ScHfSi (Fmmm), (100) surface | ML-r2SCAN | work function φ 3.68 eV
Zn5Te4S (P42/n) | ML-r2SCAN | mean linear CTE at 300 K 8.8 ×10⁻⁶ K⁻¹
Co3Bi3PdRh2O12 (No. 8) | ML-r2SCAN | predicted band-gap energy 0.12 eV
Si(CH2)2 (No. 137) | ML-r²SCAN+rVV10 | modulus of rigidity (G) 14.6 GPa
Sr4Li3Si10N3 (010) surface (No. 72) | ML-RPBE | RPBE-calculated hydrogen adsorption energy ΔE_H* -0.43 eV
Au(111) (Fm-3m)/RbDyO2(10-14) (R-3m) | ML-r²SCAN+rVV10 (remark: this method failed a lab check) | ideal work of separation (W_sep) 0.81 J/m²
HfSe2O8 (No. 15) | ML-r2SCAN (remark: without LO-TO splitting) | highest phonon wavenumber at q = 0 (without LO–TO splitting) 1030 cm^-1
BaBe2Zn4Pd2O11 (No. 148) | ML-HSE06 | predicted band-gap energy 3.02 eV